| Crystal | Symmetry | Case | Method | Isotopically pure lattice thermal conductivity [W/m·K] |
|---|---|---|---|---|
| CoSiTe<sub>3</sub>Pb<sub>2</sub>S | P-1, triclinic | evaluated at temperature T = 300 K | ML-r²SCAN | 0.59 |